Approximate values from a learned model for known or invented materials (not first-principles results)

Formula & Theory & Remark & Density [g/cc] \\
\hline
amorphous Ta₀.₇₆Hf₀.₀₄B₀.₁₁P₀.₀₉ & ML-r2SCAN & a learned potential made the glass & 14.88 \\
amorphous Hf₀.₆₇Al₀.₂₄Si₀.₀₉O₁.₈₈ & ML-r²SCAN+rVV10 & a learned potential made the glass & 7.65 \\
amorphous La₀.₂₉Al₀.₂₈Si₀.₂₄Zr₀.₁₉O₁.₇₁₅ & ML-r²SCAN+rVV10 & a learned potential made the glass & 4.50 \\
amorphous Si₀.₆₃B₀.₂₁Zr₀.₁₆O₁.₈₉₅ & ML-r²SCAN+rVV10 & a learned potential made the glass & 2.59 \\
amorphous Ga27Si26In24Ag23 oxide & ML-r²SCAN+rVV10 & a learned potential made the glass & 5.26 \\
amorphous ZrHfOxNy (Zr:Hf = 95:5, O:N = 56:44) & ML-r²SCAN+rVV10 & a learned potential made the glass & 5.82 \\
amorphous Ge₀.₅₄Ti₀.₂₆Si₀.₂O₂ & ML-r²SCAN+rVV10 & a learned potential made the glass & 3.34 \\
amorphous Ge₀.₂₈Te₀.₇₂ & ML-r²SCAN+rVV10 & a learned potential made the glass & 5.40 \\
amorphous Ga₀.₁₃Ge₀.₄₂Se₀.₃₇S₀.₀₈ & ML-r²SCAN+rVV10 & a learned potential made the glass & 4.73 \\
amorphous Hf₀.₁₂Sn₀.₁₁Se₀.₇₇ & ML-r²SCAN+rVV10 & a learned potential made the glass & 5.42 \\
amorphous Ti72P17Y11 oxide & ML-r²SCAN+rVV10 & a learned potential made the glass & 3.77 \\
amorphous W₀.₆₂Zn₀.₂Sn₀.₁Hf₀.₀₈O₂.₄₂ & ML-r²SCAN+rVV10 & a learned potential made the glass & 5.99 \\